Estimated by a model fitted to DFT

estimated r2SCAN+rVV10 predicts that I4/mmm VNi3(101) grown on Fm-3m Rh2P(111) has an ideal work of separation (W_sep) of 4.06 J/m2.
estimated r2SCAN+rVV10 predicts that P6/mmm NbAu2(11-20) grown on I-4 Zr3Te(110) has an ideal work of separation (W_sep) of 4.05 J/m2.
estimated r2SCAN+rVV10 gives P213 PdGa(100) grown on Fm-3m Co(111) an ideal work of separation (W_sep) of 3.17 J/m2.
estimated r2SCAN+rVV10 gives P63/mmc ZrNi3(10-10) grown on Pnma PdGe(101) an ideal work of separation (W_sep) of 3.35 J/m2.
estimated r2SCAN+rVV10 predicts that P4/mmm BaNb7O9(001) grown on P-42m AgIn5Se8(001) (remark: this method failed a lab check: work of separation) has an ideal work of separation (W_sep) of 0.9 J/m2.
estimated r2SCAN+rVV10 predicts that P42/mnm MoO2(100) grown on Fd-3m LaRh2(110) has an ideal work of separation (W_sep) of 2.29 J/m2.
estimated r2SCAN+rVV10 gives Pm-3m BaNbO3(111) grown on R-3 ZnTiO3(0001) (remark: this method failed a lab check: work of separation) an ideal work of separation (W_sep) of 2.47 J/m2.
estimated r2SCAN+rVV10 gives C2/m CuAl(10-1) grown on R-3m SrUO4(01-12) (remark: this method failed a lab check: work of separation) an ideal work of separation (W_sep) of 1.67 J/m2.
estimated r2SCAN+rVV10 gives Pbam Ru5Si3(100) grown on Fd-3m Ge(100) (remark: this method failed a lab check: work of separation) an ideal work of separation (W_sep) of 3.7 J/m2.
estimated r2SCAN+rVV10 gives Pd(111)/Ta2Si(112) (CuAl2 structure) (remark: this method has passed no lab check, and failed one on pairs that react) a separation work of 4.54 J/m2.
estimated r2SCAN+rVV10 predicts that P42/mnm Ti2N(110) grown on P4/mbm Nb3Si2(110) has an ideal work of separation (W_sep) of 4.65 J/m2.
estimated r2SCAN+rVV10 predicts that P42/mnm RuO2(100) grown on P6/mmm NbB2(10-11) has an ideal work of separation (W_sep) of 3.07 J/m2.
estimated r2SCAN+rVV10 predicts that P63/mmc NiSb(10-11) grown on P4/nmm ThOTe(001) (remark: this method failed a lab check: work of separation) has an ideal work of separation (W_sep) of 0.99 J/m2.
estimated r2SCAN+rVV10 predicts that Pm-3m Ti3AlC(110) grown on Fm-3m Au(111) has an ideal work of separation (W_sep) of 4.23 J/m2.
estimated r2SCAN+rVV10 gives Fm-3m Ag(110) on P63mc ZnS(10-10) [4H polytype] (remark: this method failed a lab check: work of separation) an ideal work of separation (W_sep) of 0.94 J/m2.
estimated r2SCAN+rVV10 predicts that Pm-3m YMg(110) grown on P6222 NbSi2(10-10) has an ideal work of separation (W_sep) of 3.02 J/m2.
estimated r2SCAN+rVV10 predicts that Fd-3m NdPt2(100) grown on Immm Li2PdO2(001) (remark: this method failed a lab check: work of separation) has an ideal work of separation (W_sep) of 1.58 J/m2.
estimated r2SCAN+rVV10 predicts that Pm-3m TmAu(100) on P4/mmm TiAl(110) has an ideal work of separation (W_sep) of 2.82 J/m2.
estimated r2SCAN+rVV10 gives R-3c AlF3(01-12) on Pnma GeSe(100) an ideal work of separation (W_sep) of 0.22 J/m2.
estimated r2SCAN+rVV10 predicts that F-43m BP(110) grown on P3121 AlPO4(10-10) has an ideal work of separation (W_sep) of 0.84 J/m2.
estimated r2SCAN+rVV10 predicts that I4/mmm MoSi2(110) grown on Pm-3n Nb3Sn(100) has an ideal work of separation (W_sep) of 3.49 J/m2.
estimated r2SCAN+rVV10 predicts that Pnma PdSi(101) grown on Pm-3m VRh3(100) has an ideal work of separation (W_sep) of 3.93 J/m2.
estimated r2SCAN+rVV10 predicts that Pnma Ru2Si(010) on Pm-3m MgPd(100) has an ideal work of separation (W_sep) of 3.2 J/m2.
estimated r2SCAN+rVV10 predicts that Pm-3m LaPd3(111) grown on F-43m CuI(110) (remark: this method failed a lab check: work of separation) has an ideal work of separation (W_sep) of 1.26 J/m2.
estimated r2SCAN+rVV10 predicts that P63/mcm Zr5Ge3(0001) grown on P-3m1 SrZn2P2(0001) (remark: this method failed a lab check: work of separation) has an ideal work of separation (W_sep) of 2.18 J/m2.
estimated r2SCAN+rVV10 predicts that P63/mmc Lu(0001) grown on R-3c Ni3C(01-12) has an ideal work of separation (W_sep) of 4.35 J/m2.
estimated r2SCAN+rVV10 gives P6/mmm ThIr5(0001) on Im-3m Na(111) an ideal work of separation (W_sep) of 2.34 J/m2.
estimated r2SCAN+rVV10 predicts that P6/mmm VB2(10-12) grown on R-3m CuCrO2(1-102) (remark: this method failed a lab check: work of separation) has an ideal work of separation (W_sep) of 3.01 J/m2.
estimated r2SCAN+rVV10 gives P63/mmc Ti2AlC(0001) grown on Fm-3m YH2(110) an ideal work of separation (W_sep) of 1.89 J/m2.
estimated r2SCAN+rVV10 predicts that P6/mmm SrPd5(10-10) grown on P63/mmc WS2(0001) (remark: this method failed a lab check: work of separation) has an ideal work of separation (W_sep) of 1.11 J/m2.
estimated r2SCAN+rVV10 predicts that Pm-3m ThRh3(100) grown on Pnnm OsP2(101) (remark: this method failed a lab check: work of separation) has an ideal work of separation (W_sep) of 4.22 J/m2.
estimated r2SCAN+rVV10 gives R-3c IrF3(01-12) grown on Pnma LaFeO3(110) an ideal work of separation (W_sep) of 2.11 J/m2.